Output of a DFT surrogate for materials that may not exist

monoclinic Ca2InPaO6 (space group C2/m) | ML-r2SCAN meta-GGA | ΔHf -3.16 eV/atom
monoclinic Li2S2O7·2H2O (space group C2/c) | ML-r2SCAN meta-GGA | hole effective mass mh* 16.1 m0